Estimates, from a fitted model

# ML-estimated band gap [electronvolts]; ML-estimated highest phonon frequency [cm⁻¹]; ML-estimated point of fusion [K]
Pca21 Cs4Si(PSe3)4: 2.24, 590, 770
Fe₀.₉₅Al₀.₀₅Mn₁.₂Rh₀.₇O₄: 1.40, 650, 1600
Ba₂CaSrB₄O₁₀: 5.72, 1400, 1500
Li₂MnSiS₄: 3.36, 530, 1300
PH₄ClPt₀.₆O₃.₄: 4.47, 3300, 460
Fe₀.₁Cr₀.₉AgSe₂: 0.56, 270, 1200
Nb0.01Ru0.99S2: 1.38, 460, 1900
potassium metatitanate: 4.21, 790, 1300
Fe0.85Ba0.15O: 1.16, 600, 1600
Ge₀.₆₃TePb₀.₃₇: 0.49, 150, 820
In₂GeTe₄: 0.74, 210, 850
Ga₄Na₂Te₇: 1.40, 250, 890
SrS₁.₇Se₀.₃O₇: 5.89, 1300, 810
Mg₀.₅₈₂Ca₀.₃₈₈Al₁.₉₈O₄: 7.10, 870, 2000
YNb₀.₉₂Ta₀.₀₈O₄: 4.60, 820, 2100
La₂Zn₀.₉₄Cd₀.₀₆PdO₆: 1.74, 640, 1800